Learned estimates of DFT results for possibly hypothetical materials (not calculations):

When InTa3N6 (space group Ia-3, cubic) is calculated with ML-r2SCAN shifted to the HSE06 gap, the direct absorption onset at α = 10 μm⁻¹ is 2.32 eV.

When BaCuBiMo2S5F3 (space group P21/m, monoclinic) is calculated with ML-r2SCAN+rVV10 shifted to the HSE06 gap, the direct absorption onset at α = 10 μm⁻¹ is 2.15 eV.

When Ca2AuSb (space group Fm-3m, cubic) is calculated with ML-r2SCAN+rVV10 shifted to the HSE06 gap, the direct absorption onset at α = 10 μm⁻¹ is 0.68 eV.

When YScAg2Te3S (space group Cm, monoclinic) is calculated with ML-r2SCAN+rVV10 shifted to the HSE06 gap, the direct absorption onset at α = 10 μm⁻¹ is 2.32 eV.

We ran ML-r2SCAN shifted to the HSE06 gap on lutetium trifluoride (space group Pm-3m, cubic) and found that its direct absorption onset at α = 10 μm⁻¹ is 9.94 eV.

We ran ML-r2SCAN+U shifted to the HSE06 gap on Ca2Mn3(Sn2O7)2 (space group P-1, triclinic) and found that its direct absorption onset at α = 10 μm⁻¹ is 2.97 eV.

We ran ML-r2SCAN+rVV10 shifted to the HSE06 gap on C12H8N4O (space group Fdd2, orthorhombic) and found that its direct absorption onset at α = 10 μm⁻¹ is 4.02 eV.

When YMoO4 (space group C2/c) is calculated with ML-r2SCAN+U shifted to the HSE06 gap, the direct absorption onset at α = 10 μm⁻¹ is 3.84 eV.